A fitted model's guesses.

We ran ML-r²SCAN on amorphous SiO2/HfO2 with a mixed-oxide dipole layer (75% Sm, 25% Sn) (remark: a learned potential made the glass; this method failed a lab check; the HfO2 is largely crystalline) and found that its V_th shift is -0.395 V.

When amorphous SiO2/HfO2 with an oxide layer of 75% Te and 25% La is calculated with ML-r²SCAN (remark: a learned potential made the glass; this method failed a lab check; the HfO2 is largely crystalline), the V_th shift is -0.728 V.

We ran ML-r²SCAN on amorphous SiO2/HfO2 with an oxide layer of 75% La and 25% Pm (remark: a learned potential made the glass; this method failed a lab check; the HfO2 is largely crystalline) and found that its V_th shift is -0.626 V.

When amorphous SiO2/HfO2 with an oxide layer of 75% U and 25% B is calculated with ML-r²SCAN (remark: a learned potential made the glass; this method failed a lab check; the HfO2 is largely crystalline), the V_th shift is -0.277 V.

We ran ML-r²SCAN on amorphous SiO2/HfO2 with a mixed-oxide dipole layer (75% Zr, 25% Sr) (remark: a learned potential made the glass; this method failed a lab check; the HfO2 is largely crystalline) and found that its V_th shift is -0.417 V.

We ran ML-r²SCAN on amorphous SiO2/HfO2 with an oxide layer of 50% Al and 50% Zr, at 10.9×10¹⁴ cations/cm² (remark: a learned potential made the glass; this method failed a lab check; the HfO2 is largely crystalline) and found that its V_th shift is 0.038 V.

When amorphous SiO2/HfO2 with a mixed-oxide dipole layer (50% Al, 50% La) is calculated with ML-r²SCAN (remark: a learned potential made the glass; this method failed a lab check; the HfO2 is largely crystalline), the V_th shift is -0.351 V.

We ran ML-r²SCAN on amorphous SiO2/HfO2 with an oxide layer of 50% Bi and 50% Pm (remark: a learned potential made the glass; this method failed a lab check; the HfO2 is largely crystalline) and found that its V_th shift is -0.656 V.

We ran ML-r²SCAN on amorphous SiO2/HfO2 with an oxide layer of 75% Ti and 25% Na (remark: a learned potential made the glass; this method failed a lab check; the HfO2 is largely crystalline) and found that its V_th shift is -0.597 V.

When amorphous SiO2/HfO2 with an oxide layer of 50% Mg and 50% Ti is calculated with ML-r²SCAN (remark: a learned potential made the glass; this method failed a lab check; the HfO2 is largely crystalline), the V_th shift is -0.180 V.

We ran ML-r²SCAN on amorphous SiO2/HfO2 with an oxide layer of 50% Ac and 50% P (remark: a learned potential made the glass; this method failed a lab check; the HfO2 is largely crystalline) and found that its V_th shift is -0.501 V.

We ran ML-r²SCAN on amorphous SiO2/HfO2 with an oxide layer of 75% Zr and 25% Sn (remark: a learned potential made the glass; this method failed a lab check; the HfO2 is largely crystalline) and found that its V_th shift is -0.140 V.

We ran ML-r²SCAN on amorphous SiO2/HfO2 with a mixed-oxide dipole layer (75% Zr, 25% Ga) (remark: a learned potential made the glass; this method failed a lab check; the HfO2 is largely crystalline) and found that its V_th shift is -0.048 V.

When amorphous SiO2/HfO2 with an oxide layer of 50% Sc and 50% Ra is calculated with ML-r²SCAN (remark: a learned potential made the glass; this method failed a lab check; the HfO2 is largely crystalline), the V_th shift is -0.690 V.

When amorphous SiO2/HfO2 with a mixed-oxide dipole layer (50% Ge, 50% Sr) is calculated with ML-r²SCAN (remark: a learned potential made the glass; this method failed a lab check; the HfO2 is largely crystalline), the V_th shift is -0.633 V.

When amorphous SiO2/HfO2 with an oxide layer of 75% Pb and 25% Mg is calculated with ML-r²SCAN (remark: a learned potential made the glass; this method failed a lab check; the HfO2 is largely crystalline), the V_th shift is -0.817 V.

When amorphous SiO2/HfO2 with an oxide layer of 75% Mo and 25% Mg is calculated with ML-r²SCAN (remark: a learned potential made the glass; this method failed a lab check; the HfO2 is largely crystalline), the V_th shift is -0.246 V.

When amorphous SiO2/HfO2 with an oxide layer of 75% Sr and 25% Sc is calculated with ML-r²SCAN (remark: a learned potential made the glass; this method failed a lab check; the HfO2 is largely crystalline), the V_th shift is -0.958 V.

When amorphous SiO2/HfO2 with an oxide layer of 75% Ti and 25% Ce is calculated with ML-r²SCAN (remark: a learned potential made the glass; this method failed a lab check; the HfO2 is largely crystalline), the V_th shift is -0.299 V.

When amorphous SiO2/HfO2 with an oxide layer of 50% Cs and 50% Ti is calculated with ML-r²SCAN (remark: a learned potential made the glass; this method failed a lab check; the HfO2 is largely crystalline), the V_th shift is -1.132 V.

We ran ML-r²SCAN on amorphous SiO2/HfO2 with a mixed-oxide dipole layer (75% Tl, 25% Al) (remark: a learned potential made the glass; this method failed a lab check; the HfO2 is largely crystalline) and found that its V_th shift is -1.035 V.

When amorphous SiO2/HfO2 with a mixed-oxide dipole layer (75% Li, 25% Ti) is calculated with ML-r²SCAN (remark: a learned potential made the glass; this method failed a lab check; the HfO2 is largely crystalline), the V_th shift is -0.780 V.

We ran ML-r²SCAN on amorphous SiO2/HfO2 with a mixed-oxide dipole layer (75% Zr, 25% Ag) (remark: a learned potential made the glass; this method failed a lab check; the HfO2 is largely crystalline) and found that its V_th shift is -0.425 V.

When amorphous SiO2/HfO2 with a mixed-oxide dipole layer (75% Y, 25% Nb) is calculated with ML-r²SCAN (remark: a learned potential made the glass; this method failed a lab check; the HfO2 is largely crystalline), the V_th shift is -0.284 V.

We ran ML-r²SCAN on amorphous SiO2/HfO2 with a mixed-oxide dipole layer (50% Ba, 50% Ho) (remark: a learned potential made the glass; this method failed a lab check; the HfO2 is largely crystalline) and found that its V_th shift is -0.921 V.

When amorphous SiO2/HfO2 with a mixed-oxide dipole layer (75% Sn, 25% Ba) is calculated with ML-r²SCAN (remark: a learned potential made the glass; this method failed a lab check; the HfO2 is largely crystalline), the V_th shift is -0.442 V.

We ran ML-r²SCAN on amorphous SiO2/HfO2 with a mixed-oxide dipole layer (75% Ba, 25% Ge) (remark: a learned potential made the glass; this method failed a lab check; the HfO2 is largely crystalline) and found that its V_th shift is -1.127 V.

When amorphous SiO2/HfO2 with an oxide layer of 75% Sr and 25% Bi is calculated with ML-r²SCAN (remark: a learned potential made the glass; this method failed a lab check; the HfO2 is largely crystalline), the V_th shift is -1.141 V.

When amorphous SiO2/HfO2 with a mixed-oxide dipole layer (75% Tm, 25% B) is calculated with ML-r²SCAN (remark: a learned potential made the glass; this method failed a lab check; the HfO2 is largely crystalline), the V_th shift is -0.212 V.

When amorphous SiO2/HfO2 with a dipole layer of B oxide (10.9×10¹⁴ cations/cm²) is calculated with ML-r²SCAN (remark: a learned potential made the glass; this method failed a lab check; the HfO2 is largely crystalline), the V_th shift is -0.140 V.

We ran ML-r²SCAN on amorphous SiO2/HfO2 with an oxide layer of Cs, at 3.6×10¹⁴ cations/cm² (remark: a learned potential made the glass; this method failed a lab check; the HfO2 is largely crystalline) and found that its V_th shift is -2.185 V.

When amorphous SiO2/HfO2 with a mixed-oxide dipole layer (50% B, 50% Nd) is calculated with ML-r²SCAN (remark: a learned potential made the glass; this method failed a lab check; the HfO2 is largely crystalline), the V_th shift is -0.398 V.